| crystal | space group | system | functional | remark | result |
|---|---|---|---|---|---|
| AgCd2AlSe2S2 | Cm | neutral Se vacancy, Se-rich | ML-r²SCAN+rVV10 | - | defect formation enthalpy ΔHf 2.05 eV |
| amorphous 32.3B₂O₃-25.2Ta₂O₅-42.5ZrO₂ (mol%) | - | - | ML-r²SCAN | a learned potential made the glass | static k value 12.8 |
| LaPb₃ (100)/SiGe (110) | - | - | ML-r²SCAN+rVV10 | this method failed a lab check | work of separation 1.65 J/m2 |
| Bi7Ta3O18 | C2/m | (111) surface | ML-r²SCAN | - | ionization energy 5.49 eV |